Formula, Symmetry, Case, Functional, Remark, Result
amorphous Cu54Sc46 oxide, -, -, ML-r²SCAN+rVV10, a learned potential made the glass, Young's modulus 104 GPa
Pm-3m HfRu(110) deposited on Fm-3m NaBr(100), -, -, ML-r²SCAN+rVV10 with HSE06 band edges, this method failed a lab check, electron barrier 1.08 eV
Tb5Mg6Al3Sb3Ru2O30, "P-1, #2", -, ML-DFT-HSE06, -, electronic permittivity 4.20
Ni5Ga3 on H-terminated diamond(001), -, -, ML-r²SCAN with HSE06 band edges, this method failed a lab check, electron barrier 4.91 eV
KBiP2S7, "Cc, #9", -, ML-r²SCAN+rVV10, -, estimated band gap 2.47 eV
amorphous As41In27Si25Ga7 oxide, -, -, ML-r²SCAN+rVV10, a learned potential made the glass, Young's modulus 65 GPa
Sr4Ca3Pt2, "C2/m, #12", (110) surface, ML-DFT-r2SCAN, -, work function 2.56 eV
ScTiSbO6, "P21212, #18", "pair of Ti_Sc and Sc_Ti antisite defects, charge: 0", ML-DFT-r2SCAN, -, energy to exchange two nearby atoms 0.40 eV